Surrogate-model predictions

fluorite CaF$_2$, $\mathrm{V_{Ca}}$–$\mathrm{Re_{Ca}}$ center by ML-estimated hybrid DFT (HSE06) (remark: shallow levels aren't counted) -> (-3/-2) charge transition level above the VBM 8.81 eV
tetragonal ZrO$_2$, O-vacancy-assisted migration of O-site S, q=0 by estimated hybrid DFT (HSE06) -> migration barrier 2.7 eV
rhombohedral LaAlO$_3$, $\mathrm{P_{O}}$–$\mathrm{Cd_{La}}$ center by ML-hybrid DFT (HSE06) -> association energy ($\mathrm{Cd_{La}}^{-1}$ + $\mathrm{P_{O}}^{+1}$ ⇌ ($\mathrm{Cd_{La}}$–$\mathrm{P_{O}}$)$^{0}$, isolated defects minus complex) 0.99 eV
3C-SiC, $\mathrm{Ti_{i}}$ migration, q=+1 by ML-predicted DFT (r2SCAN) -> migration barrier 2.17 eV